Surrogate-model predictions

compound, theory, remark, work of separation [J/m2]
Fd-3m LaPt2(110) on P213 RhSi(110), ML-estimated r²SCAN+rVV10, -, 3.15
hexagonal YGa2(10-11) on top of rhombohedral Ca2PI(0001), ML-estimated r²SCAN+rVV10, this method failed a lab check: work of separation, 0.3
Pnma Fe3C(010) on Pm-3m AuZn(110), ML-estimated r²SCAN+rVV10, -, 3.03
tetragonal TiAl(101) on top of cubic SrMg(110), ML-estimated r²SCAN+rVV10, -, 1.83
Pm-3m YZn(100) on Pnnm Pd2B(010), ML-estimated r²SCAN+rVV10, -, 3.42
tetragonal NbIr(110) on top of tetragonal W2B(001), ML-estimated r²SCAN+rVV10, -, 6.59
tetragonal Ba4As2O(110) on top of rhombohedral GeSb2Te4(0001), ML-estimated r²SCAN+rVV10, -, 0.44
hexagonal Ti2AlC(0001) on top of orthorhombic TlF(100), ML-estimated r²SCAN+rVV10, this method failed a lab check: work of separation, 1.02
cubic Si(100) on top of rhombohedral NaYS2(10-14), ML-estimated r²SCAN+rVV10, -, 1.12
Ga(010) on BaSO4(100) (baryte structure), ML-estimated r²SCAN+rVV10, this method failed a lab check: a work of adhesion's change between two substrates, 0.57
Fm-3m Ir(110) on Cmce CoGe2(201), ML-estimated r²SCAN+rVV10, -, 4.53
cubic Cu(111) on top of tetragonal LaOCl(001), ML-estimated r²SCAN+rVV10, this method failed a lab check: work of separation, 0.44
cubic C(100) on top of cubic MgAl2O4(100), ML-estimated r²SCAN+rVV10, -, 2.42
cubic ScNiSb(110) on top of orthorhombic Zn2SnO4(010) [spinel (110)], ML-estimated r²SCAN+rVV10, -, 3.05
Cu(001)–Ru-terminated RuSi(111) interface, ML-estimated r²SCAN+rVV10, "this method has passed no lab check, and failed one on pairs that react", 3.19
tetragonal Hf2Ge(101) on top of rhombohedral Ni3S2(10-11), ML-estimated r²SCAN+rVV10, -, 2.78
Y(0001)–La2O3(0001) interface, ML-estimated r²SCAN+rVV10, this method failed a lab check: a work of adhesion's change between two substrates, 1.55
cubic NdTe(100) on top of cubic K3AuO(100), ML-estimated r²SCAN+rVV10, this method failed a lab check: work of separation, 0.45
I-42m Cu2CdGeTe4(001) on P-4m2 AlInAs2(001) [zincblende (100)], ML-estimated r²SCAN+rVV10, -, 1.02
cubic ErAs(100) on top of tetragonal Si3Ge(110) [diamond structure (100)], ML-estimated r²SCAN+rVV10, this method failed a lab check: work of separation, 1.34
hexagonal WC(10-10) on top of cubic LaPd3(100), ML-estimated r²SCAN+rVV10, -, 3.96
tetragonal CoGa3(001) on top of tetragonal NdOCl(001), ML-estimated r²SCAN+rVV10, this method failed a lab check: work of separation, 0.45
Cd(0001) on Zr-ended ZrB2(0001) (aluminium diboride structure), ML-estimated r²SCAN+rVV10, "this method has passed no lab check, and failed one on pairs that react", 2.79
rhombohedral Sb2Te3(0001) on top of tetragonal ZnF2(110), ML-estimated r²SCAN+rVV10, -, 0.28